Neural-network predictions for possibly hypothetical materials (not first-principles results).

Calculations on Zr substituting for W ($\mathrm{Zr_{W}}$) in triclinic Li$_4$WO$_5$ (P$\bar{1}$, No. 2) (in the growth that favours it most) with ML-r²SCAN with HSE06 band edges (remark: further charges may be stable) yield a defect formation energy at mid-gap of 1.27 eV.
With ML-r²SCAN+rVV10 with HSE06 band edges, we obtain for arsenic in an interstitial position (As(i)) in La3CuSnSe7 (P63, #173) (in the growth regime where the defect forms most readily) (remark: further charges may be stable) a defect formation energy at mid-gap of 2.06 eV.
Calculations on As substituting for Se ($\mathrm{As_{Se}}$) in tetragonal ordered Mg$_{0.5}$Hg$_{0.5}$Se (P$\bar{4}$m2, No. 115) (in the growth that favours it most) with ML-r²SCAN+rVV10 with HSE06 band edges (remark: further charges may be stable) yield a defect formation energy at mid-gap of 1.40 eV.
With ML-r²SCAN with HSE06 band edges, we obtain for Y substituting for Cu ($\mathrm{Y_{Cu}}$) in tetragonal CuGaSe$_2$ (I$\bar{4}$2d, No. 122) (in the growth that favours it most) (remark: further charges may be stable) a defect formation energy at mid-gap of 2.46 eV.
With an ML model of the study of a defect (r²SCAN, against HSE06's band edges), we obtain for vanadium substituting for Ga in cubic GaAs (F$\bar{4}$3m, No. 216) (remark: further charges may be stable) an E$_{form}$ (mid-gap Fermi level, growth conditions favoring the defect) of 1.25 eV.
With ML-r²SCAN with HSE06 band edges, we obtain for interstitial Mg in Al4Si4C7 (Cmmm) (in the growth that favours it most) (remark: further charges may be stable) a defect formation energy at mid-gap of 2.60 eV.
With ML-r²SCAN with HSE06 band edges, we obtain for Nd substituting for La ($\mathrm{Nd_{La}}$) in tetragonal La$_3$CdGaS$_7$ (I$\bar{4}$, No. 82) (in the growth that favours it most) (remark: further charges may be stable) a defect formation energy at mid-gap of 0.10 eV.
With ML-r²SCAN with HSE06 band edges, we obtain for the S self-interstitial ($\mathrm{S_{i}}$) in triclinic V$_3$CoMo$_3$S$_8$ (P$\bar{1}$, No. 2) (in the growth that favours it most) (remark: further charges may be stable) a defect formation energy at mid-gap of 2.70 eV.